Ge(111) contacted by AgZn by ML-r2SCAN with HSE06 band edges (remark: this method failed a lab check) => n-type Schottky barrier height 0.68 eV
AlN(0001) contacted by TiPt3 by ML-r2SCAN with HSE06 band edges (remark: this method failed a lab check) => n-type Schottky barrier height 3.29 eV
LaC2 on O-terminated diamond(001) by ML-r2SCAN with HSE06 band edges (remark: this method failed a lab check) => n-type Schottky barrier height 3.58 eV
Cr on β-Ga2O3(001) by ML-r2SCAN with HSE06 band edges (remark: this method failed a lab check) => n-type Schottky barrier height 0.33 eV
NiZn on InAlAs2(001) by ML-r2SCAN with HSE06 band edges (remark: this method failed a lab check) => n-type Schottky barrier height 0.54 eV
AlP(001) contacted by Ta2Ni by ML-r2SCAN with HSE06 band edges (remark: this method failed a lab check) => n-type Schottky barrier height 0.67 eV
Zr2Ni on AlGaAs2(110) by ML-r2SCAN with HSE06 band edges (remark: this method failed a lab check) => n-type Schottky barrier height 0.72 eV
Si(110) contacted by AgZn by ML-r2SCAN with HSE06 band edges (remark: this method failed a lab check) => n-type Schottky barrier height 0.69 eV
ZnO(10-10) contacted by LaNi5 by ML-r2SCAN with HSE06 band edges (remark: this method failed a lab check) => n-type Schottky barrier height -0.27 eV
VRh3 on GaN(10-10) by ML-r2SCAN with HSE06 band edges (remark: this method failed a lab check) => n-type Schottky barrier height 1.08 eV
ZrNi2Si2 on Si(111) by ML-r2SCAN with HSE06 band edges (remark: this method failed a lab check) => n-type Schottky barrier height 0.50 eV
InGaP2(001) contacted by Y2C by ML-r2SCAN with HSE06 band edges (remark: this method failed a lab check) => n-type Schottky barrier height 0.42 eV